K6In2SbP6S21 (P4/mmm, tetragonal) by ML-r2SCAN meta-GGA -> ion-clamped dielectric constant (r²SCAN) 4.39
Cd2ZnI6 (P-31m) by ML-r2SCAN meta-GGA -> ion-clamped dielectric constant (r²SCAN) 4.87
dilithium hexafluoroiridate (P-3m1, trigonal) by ML-HSE06 hybrid DFT -> electronic contribution to the dielectric constant 2.48
NpH3CPO5 (P-1, triclinic) by ML-HSE06 hybrid DFT -> electronic contribution to the dielectric constant 2.95
Cs3Mn2Br3Cl4 (P21/c) by ML-HSE06 hybrid DFT -> electronic contribution to the dielectric constant 2.88
Sr3CeTaS2O13 (Cmc21, orthorhombic) by ML-HSE06 hybrid DFT -> electronic contribution to the dielectric constant 3.01
Mn3SrGa2S2Cl6 (P-1) by ML-HSEsol -> electronic contribution to the dielectric constant 3.74
Rb2LiAlSb2 (Ibam, orthorhombic) by ML-r2SCAN meta-GGA -> ion-clamped dielectric constant (r²SCAN) 6.62